Surrogate-model predictions

According to ML-predicted r2SCAN+rVV10, P4/nmm NdSF(001) on F-43m GaSb(100) has an interface separation energy of 0.43 J m-2.